Machine-learning estimates, not calculations

When P63/mmc RhTe(10-10) on Pm-3m MgAg(111) is calculated with ML-estimated r²SCAN+rVV10, the interface separation energy is 1.6 J m⁻². When La(111) on Y2Si2O7(111) (thortveitite structure) is calculated with ML-estimated r²SCAN+rVV10 (remark: this method failed a lab check: a work of adhesion's change between two substrates), the work of interfacial separation per unit area is 1.27 J m⁻². When P6/mmm FeSn(10-10) on P42/mnm TaO2(110) is calculated with ML-estimated r²SCAN+rVV10, the interface separation energy is 1.21 J m⁻². We ran ML-estimated r²SCAN+rVV10 on a hexagonal Co(10-11)/body-centered tetragonal In(101) stack and found that its interface separation energy is 2.44 J m⁻². We ran ML-estimated r²SCAN+rVV10 on a tetragonal TiAl(001)/cubic CaS(100) stack (remark: this method failed a lab check: work of separation) and found that its interface separation energy is 1.5 J m⁻². When Cmcm SrSn(010) on P6/mmm LaCu2(0001) is calculated with ML-estimated r²SCAN+rVV10, the interface separation energy is 1.4 J m⁻². We ran ML-estimated r²SCAN+rVV10 on R-3m Cs2O(0001) on F-43m SiC(111)A and found that its interface separation energy is 0.78 J m⁻². When a CuZn(110)/TaN(10−10) (tungsten carbide type) stack is calculated with ML-estimated r²SCAN+rVV10 (remark: this method has passed no lab check, and failed one on pairs that react), the work of interfacial separation per unit area is 1.79 J m⁻². We ran ML-estimated r²SCAN+rVV10 on a fcc Al(110)/C40 NbGe2(10-10) stack and found that its interface separation energy is 2.56 J m⁻². We ran ML-estimated r²SCAN+rVV10 on a hexagonal Sr(10-10)/hexagonal InN(0001)B stack (remark: this method failed a lab check: work of separation) and found that its interface separation energy is 2.86 J m⁻². When a tetragonal Mo3B2(201)/tetragonal V3B2(100) stack is calculated with ML-estimated r²SCAN+rVV10, the interface separation energy is 5 J m⁻². We ran ML-estimated r²SCAN+rVV10 on P63/mcm Hf5Si3(10-10) on R-3 CaSnO3(10-14) (remark: this method failed a lab check: work of separation) and found that its interface separation energy is 3.25 J m⁻². We ran ML-estimated r²SCAN+rVV10 on a tetragonal WSi2(001)/tetragonal InGaAs2(001) [zincblende (100)] stack (remark: this method failed a lab check: work of separation) and found that its interface separation energy is 1.43 J m⁻². When a tetragonal BaNb7O9(001)/fcc Ag(110) stack is calculated with ML-estimated r²SCAN+rVV10, the interface separation energy is 1.06 J m⁻². We ran ML-estimated r²SCAN+rVV10 on Fm-3m Cu(111) on Pm-3m TiTc(110) and found that its interface separation energy is 3.95 J m⁻². We ran ML-estimated r²SCAN+rVV10 on an orthorhombic La3TaO7(100)/rhombohedral LaAlO3(01-12) stack and found that its interface separation energy is 2.86 J m⁻². We ran ML-estimated r²SCAN+rVV10 on a cubic LaRu2(111)/hexagonal WS2(0001) stack (remark: this method failed a lab check: work of separation) and found that its interface separation energy is 1.25 J m⁻². We ran ML-estimated r²SCAN+rVV10 on an α-Pt2Si(112)/orthorhombic CuSbS2(001) stack (remark: this method failed a lab check: work of separation) and found that its interface separation energy is 1.15 J m⁻². When a cubic SrTl(111)/ferroelectric orthorhombic HfO2(210) stack is calculated with ML-estimated r²SCAN+rVV10 (remark: this method failed a lab check: work of separation), the interface separation energy is 1.38 J m⁻². When a bcc Mo(110)/hexagonal Hf(0001) stack is calculated with ML-estimated r²SCAN+rVV10, the interface separation energy is 4.75 J m⁻². We ran ML-estimated r²SCAN+rVV10 on a cubic ZrN(100)/trigonal SrMg2Sb2(0001) stack (remark: this method failed a lab check: work of separation) and found that its interface separation energy is 1.01 J m⁻². We ran ML-estimated r²SCAN+rVV10 on Fd-3m LaRh2(100) on Fm-3m SrTe(100) (remark: this method failed a lab check: work of separation) and found that its interface separation energy is 1.15 J m⁻². When I4/m Ta4N5(001) on Pm-3n Cr3Si(100) is calculated with ML-estimated r²SCAN+rVV10, the interface separation energy is 3.4 J m⁻². We ran ML-estimated r²SCAN+rVV10 on I4/mmm In(101) on P63/m Si3N4(11-20) (remark: this method failed a lab check: work of separation) and found that its interface separation energy is 2.02 J m⁻².